# A fitted model's guesses for materials that may not exist

Sc3Cu2Au9 (space group Immm) / ML-DFT-r2SCAN / formation energy: -0.48 eV atom⁻¹
Ir3Tc on amorphous Al2O3 / ML-DFT-r2SCAN (remark: a learned potential made the glass; this method failed a lab check) / effective work function: 4.84 eV